Neural-network predictions for real and hypothetical materials (not first-principles results)

formula	symmetry	method	Poisson ratio
MgGaAlSnN4	I-4	ML-r²SCAN	0.27